# Neural-network predictions for known or invented materials

formula & space group & case & functional & remark & ε(+1/0) − Ev [eV] \\
\hline
Ca7Bi2S10 & P1 & Pr on Ca's site & ML-DD-RSH-CAM & further charges may be stable; 4f levels left out & 2.28 \\